Machine-learning estimates, not calculations

ML-predicted r²SCAN+rVV10 run on SrWO4(101)/La2O2Te(101) interface finished: work of separation = 0.79 J/m²
ML-predicted r²SCAN+rVV10 run on Au(100)/NaTlO2(10-14) interface (remark: this method failed a lab check: work of separation) finished: work of separation = 0.95 J/m²
ML-predicted r²SCAN+rVV10 run on Cr3C2(001)/NiSb2(101) interface finished: work of separation = 2.67 J/m²
ML-predicted r²SCAN+rVV10 run on I41/amd Zr9S2(001) on P4/mmm MnGa(001) finished: work of separation = 3.4 J/m²
ML-predicted r²SCAN+rVV10 run on ZrSi2(001)/TmAu(110) interface finished: work of separation = 2.59 J/m²
ML-predicted r²SCAN+rVV10 run on WC(10-11)/trigonal Si3N4(10-10) interface (remark: this method failed a lab check: work of separation) finished: work of separation = 3.21 J/m²
ML-predicted r²SCAN+rVV10 run on R-3m B13C2(01-15) on P-3m1 Ta2C(0001) finished: work of separation = 4.69 J/m²
ML-predicted r²SCAN+rVV10 run on Fm-3m K2Pt(110) on I4/mmm OsAl2(101) finished: work of separation = 1.79 J/m²
ML-predicted r²SCAN+rVV10 run on CuInSe2(110)/ThO2(110) interface finished: work of separation = 1.06 J/m²
ML-predicted r²SCAN+rVV10 run on ThP(100)/HoHg(100) interface finished: work of separation = 2.02 J/m²
ML-predicted r²SCAN+rVV10 run on Pt3Si(10-1)/YScO3(001) interface (remark: this method failed a lab check: work of separation) finished: work of separation = 1.87 J/m²
ML-predicted r²SCAN+rVV10 run on PbO(100)/Sr4P2O(101) interface finished: work of separation = 0.55 J/m²